# A fitted model's guesses

1. SrAg2GeSe4 (I222): ML-r2SCAN+rVV10 κ$_{ph}$,min 0.433 W/mK
2. In$_{2}$Ca$_{3}$Ge$_{4}$ (C2/m): ML-r2SCAN (remark: probably metallic, and in good metals electrons carry most of the heat) κ$_{ph}$,min 0.566 W/mK
3. CoNi$_{2}$KO$_{6}$ (Pnma): ML-r2SCAN+U κ$_{ph}$,min 1.23 W/mK
4. BaScMg4Ga2 (P-6m2): ML-r2SCAN (remark: probably metallic, and in good metals electrons carry most of the heat) κ$_{ph}$,min 0.647 W/mK
5. Co$_{4}$Ti$_{2}$ZrMg (P4$_{2}$/nmc): ML-r2SCAN (remark: probably metallic, and in good metals electrons carry most of the heat) κ$_{ph}$,min 1.24 W/mK
6. Zr3Pt3Sb4 (Pma2): ML-r2SCAN+rVV10 κ$_{ph}$,min 0.637 W/mK
7. Y$_{12}$Te$_{10}$Pd$_{5}$Rh$_{3}$ (Fm-3m): ML-r2SCAN+rVV10 (remark: probably metallic, and in good metals electrons carry most of the heat) κ$_{ph}$,min 0.558 W/mK
8. CaPtAs$_{2}$O$_{8}$ (C2/m): ML-r2SCAN κ$_{ph}$,min 1.03 W/mK